monoclinic YTi7Ga12Sb4 (C2/m, monoclinic); ML-DFT-r2SCAN; phonon-limited resistivity at 300 K: 50 μΩ cm
monoclinic Ti2Te3 (Cc, monoclinic); ML-DFT-r2SCAN; formation energy: -0.8 eV/atom
Cu2TiSe3 (C2/m), interstitial H; ML-r2SCAN with HSE06 band edges (remark: further charges may be stable); transition level above valence band (+1/0): 0.7 eV
monoclinic Sr2Lu2TaNbO10 (C2/c, monoclinic); ML-DFT-HSE06; predicted band gap: 4.8 eV
rhombohedral K5Nb3Ga10Te22 (R-3m, rhombohedral); ML-r2SCAN+rVV10; shear modulus: 12 GPa
triclinic Zn3O2(CO3) (P1, triclinic); ML-r2SCAN+rVV10; mean electron effective mass: 0.4 m_e
a-Fe0.7Nb0.13Ga0.08B0.09; ML-DFT-r2SCAN (remark: a learned potential made the glass); density: 7.7 g/cm³
monoclinic AlV3O9 (C2/c, monoclinic); ML-DFT-HSE06; electronic permittivity: 3.5